According to ML-r2SCAN+U, AcBiAl2Mo2O12 (P-3) has a ΔHf of -2.58 eV per atom.
At the ML-r2SCAN+rVV10 level, Ca5Ga2C2 (Pnma) shows a ΔHf of -0.28 eV per atom.
According to ML-r2SCAN, Dy3Nb4O3 (No. 139) has a ΔHf of -1.86 eV per atom.
According to ML-r2SCAN, SrRuZn5 (No. 123) has a ΔHf of -0.07 eV per atom.
At the ML-r2SCAN level, Ag5Ni2 (No. 15) shows a ΔHf of 0.18 eV per atom.
At the ML-r2SCAN level, Li6Zn2Si2Te9Mo15 (No. 10) shows a ΔHf of -0.40 eV per atom.
At the ML-r2SCAN level, Mg3ReN4 (No. 31) shows a ΔHf of -0.75 eV per atom.
At the ML-HSE06+D3 level, Rb3VSe3S (No. 62) shows a ΔHf of -1.24 eV per atom.